# Output of a DFT surrogate for possibly hypothetical materials (not calculations)

Calculations on Sn2V2O7 (C2/c) with ML-DFT (r2SCAN) yield a calculated density of 4.79 g/cm3.

Calculations on Al2CdCs2P6Sn (Pmc2_1, orthorhombic) with ML-DFT (r2SCAN) yield a calculated density of 3.77 g/cm3.

With ML-DFT (r2SCAN), we obtain for BaLa4Pd5 (P4/mmm) a calculated density of 7.84 g/cm3.

With ML-DFT (r2SCAN), we obtain for Na3CuSi8Pd12 (Imma) a calculated density of 7.26 g/cm3.

Calculations on C4H8AgNO4S2 (P21/c) with ML-r2SCAN+rVV10 yield a calculated density of 2.45 g/cm3.

Calculations on Ca13In6O4 (Cm) with ML-DFT (r2SCAN) yield a calculated density of 3.80 g/cm3.

Calculations on Ni9VW2 (P4/mmm, tetragonal) with ML-DFT (r2SCAN) yield a calculated density of 11.5 g/cm3.

Calculations on Rb2TiSbS3O2 (P212121) with ML-r2SCAN+rVV10 yield a calculated density of 3.35 g/cm3.

Calculations on CrGaS2 (P-6m2, hexagonal) with ML-DFT (r2SCAN) yield a calculated density of 3.97 g/cm3.

With ML-DFT (r2SCAN), we obtain for BeNb (Cmmm, orthorhombic) a calculated density of 6.36 g/cm3.

Calculations on Cd16Hf7O32Ru (C2/m, monoclinic) with ML-r2SCANh yield a calculated density of 8.03 g/cm3.

Calculations on Cu3Si (Imm2, orthorhombic) with ML-DFT (r2SCAN) yield a calculated density of 7.75 g/cm3.